FeVO2(OH)2 in P2_1/m, No. 11 / ML-r2SCAN+U and HSE06 / electronic contribution to the dielectric constant 4.1